Approximate values: calculated results with some random noise added.

The short answer is that the approximate DFT-r2SCAN energy barrier for three-dimensional migration for diffusion of Ru-site Ni via Ru vacancies in hexagonal ruthenium (Ru) (P6_3/mmc, no. 194, hcp) is about 2.20 eV.
The table lists the approximate r2SCAN+rVV10 with HSE06 band edges valence-band offset (WSSe minus WSTe) for WSTe on WSSe (remark: this method failed a lab check: barrier for holes) as about -0.6 eV.
Here the binding energy of the complex (B_Al^{+1} + Li_Al^{+1} → (B_Al-Li_Al)^{+2}, positive if bound) for the B–Li complex (BAl–LiAl) in wurtzite aluminum nitride (remark: the host may rearrange around B_Al–Li_Al(+2)) is given by approximate DFT-HSE06 as 0.86 eV.
Note that the approximate DFT-r2SCAN (−1/−2) charge transition level above the VBM for the Al–Si complex (AlZr–SiHf) in monoclinic HZO (HfZrO4) (Pc, no. 7, ordered alloy phase) (remark: some electrons of Al_Zr–Si_Hf(-2) may be the host's own) is about 4.84 eV.
For the binding energy of the complex (Fermi level at the host's own trapped hole's level, positive if bound) for the C–Sc complex (CO–ScZr) in monoclinic zirconia (remark: C_O(+6) may not be converged; the host may rearrange around Sc_Zr(+1)), the approximate DFT-HSE06 value is 1.20 eV.
